Machine-learning estimates, not calculations

P2/c MgWO4(010) on Pnma Sr3GeO(100) was studied in surrogate r2SCAN+rVV10, where its work of separation (WoS) equals 0.87 J/m2. Within surrogate r2SCAN+rVV10, a film of AlGaN2(100) [wurtzite (11-20)] on K3AuO(110) is found to have a work of separation (WoS) of 0.89 J/m2. a film of TlI(111) on CuInSe2(110) was studied in surrogate r2SCAN+rVV10, where its work of separation (WoS) equals 0.34 J/m2. Within surrogate r2SCAN+rVV10, Fm-3m Fe3Al(100) on Pnma LaYO3(001) (remark: this method failed a lab check: work of separation) is found to have a work of separation (WoS) of 1.64 J/m2. Be(0001) deposited on Al-terminated Ti2AlN(0001) was studied in surrogate r2SCAN+rVV10 (remark: this method has passed no lab check, and failed one on pairs that react), where its interfacial cleavage energy equals 2.52 J/m2. a film of BaAg5(0001) on monoclinic MoO2(100) was studied in surrogate r2SCAN+rVV10, where its work of separation (WoS) equals 1.36 J/m2. Within surrogate r2SCAN+rVV10, a film of ScPt(110) on Ta(100) is found to have a work of separation (WoS) of 3.31 J/m2. Within surrogate r2SCAN+rVV10, a film of Y2C3(100) on PtSn(10-10) is found to have a work of separation (WoS) of 1.82 J/m2.